Learned estimates of DFT results for materials that may not exist

We ran ML-DFT-r2SCAN on the amorphous alumina/Ag3Y interface (remark: a learned potential made the glass) and found that its work per unit area to separate the interface without relaxation is 1.9 J/m^2.
We ran ML-DFT-r2SCAN on the amorphous silica/Zr3Mg interface (remark: a learned potential made the glass) and found that its work per unit area to separate the interface without relaxation is 1.8 J/m^2.